Rough figures, taken from calculations and perturbed at random

Calculations on Pd on the Si site in c-Si with approximate HSE06 yield a thermodynamic +2/+1 level above the valence band of -0.2 eV.
With approximate HSE06, we obtain for a complex of a Sc atom occupying a Ga site and a Be interstitial in wurtzite GaN (remark: at or just beyond a band edge in HSE06) a (+2/+1) level measured from the valence band maximum of 3.61 eV.